Estimated by a model fitted to DFT

## m-hafnium(IV) oxide, nearest-neighbor Fe_i–Zr_Hf pair
ML-predicted hybrid DFT (HSE06) results
remark: shallow levels aren't counted
E(+4/+3) - E_VBM: 0.79 eV